Formula, Space group, Functional, Formation energy [eV per atom]
Cu₂SiTeS₂, "Imm2, #44", ML-r2SCAN+rVV10, -0.38